Machine-learning estimates, not calculations

## monoclinic HfO2 (space group P21/c), nearest-neighbor pair of a Sc atom occupying a Hf site and a Li_Hf substitution
ML-predicted HSE06 results
remark: shallow levels aren't counted
+1/0 ionization level above the VBM: 0.58 eV

## AlN, complex formed by Be on the Al site and interstitial vanadium
estimated HSE06 results
remark: shallow levels aren't counted
transition level above valence band (+1/0): 3.38 eV